Machine-learning estimates, not calculations

| compound | method | remark | work of separation [J m⁻²] |
|---|---|---|---|
| C2/m AlNbO4 (110) with an I4/mcm CoSn2 (101) overlayer | ML-r2SCAN+rVV10 | this method failed a lab check: work of separation | 0.56 |
| Fd-3m LuIr2 (110) with a Pm-3m NbIr3 (110) overlayer | ML-r2SCAN+rVV10 | - | 5.75 |
| C2/m TaSb2 (10-1) with an I4_1md NbAs (103) overlayer | ML-r2SCAN+rVV10 | - | 0.95 |
| P2_1/c Ba2Bi2O5 (100) with a Cmcm BaPd (010) overlayer | ML-r2SCAN+rVV10 | this method failed a lab check: work of separation | 0.68 |